Estimates for ideal, clean interfaces

formula  theory  remark  work per unit area to separate the interface into two free surfaces [J m⁻²]
Cr₅B₃ (001) with a Pd₃Te₂ (010) overlayer  surrogate r2SCAN+rVV10  -  3.8
HfB₂ (101̄1) with a SrRuO₃ (100) overlayer  surrogate r2SCAN+rVV10  -  2.77
BiNbO₄ (010) with a Hf₃Al₃C₅ (0001) overlayer  surrogate r2SCAN+rVV10  this method failed a lab check: work of separation  1.89
P21/m HfS3(001) on Pmmm KAuO2(010)  surrogate r2SCAN+rVV10  -  0.22